However they are worded, all statements below give machine-learned estimates of the named method's results, not calculations or measurements. Some random noise has been added.

The value we adopt for the ML-predicted HSE06 binding energy of BeO containing interstitial S and the Ta_i defect as nearest neighbours (remark: all defects neutral) is 5.14 eV.
Within the ML-predicted HSE06 approximation, the neutral complex binding energy for GaN containing interstitial Zr and interstitial Zn as nearest neighbours takes the value about 0.69 eV.
For a system consisting of substitutional Ca on the Hf site and Fe on the Hf sublattice on neighbouring sites in polar orthorhombic HfO2, the ML-predicted HSE06 binding energy (cost of moving the two defects far apart, all species neutral) is 0.9 eV.
Evaluating the defect-pair binding energy for a vacant La site in the first coordination shell of a single Cu atom replacing La in rhombohedral LaAlO3 (remark: all defects neutral) with ML-predicted HSE06 gives -0.13 eV.
Density functional theory with ML-predicted HSE06 puts the binding energy (cost of moving the two defects far apart, all species neutral) for a defect pair in InGaZnO4 (P2/m) with one S atom in an interstitial position next to Te on the O sublattice at about -0.2 eV.
Result for a defect pair in zinc-blende AlAs with the F-on-As substitution next to N at an interstitial site, ML-predicted HSE06 level, binding energy (separated minus paired, all defects neutral): about 4.0 eV.
With exchange and correlation described by ML-predicted HSE06, the pairing energy (isolated neutral defects minus neutral pair, positive if bound) for the B interstitial paired with a single F atom replacing Se at nearest-neighbour distance in bulk 2H-WSe2 is 2.9 eV.
Within ML-predicted HSE06, the pair stabilization energy (energy saved by combining two neutral defects into a neutral complex) for the Al interstitial as a nearest neighbour of a single Cr atom replacing Ga in In0.5Ga0.5As, with In and Ga in alternate (001) planes (the real alloy is mostly random) comes to about 0.84 eV.
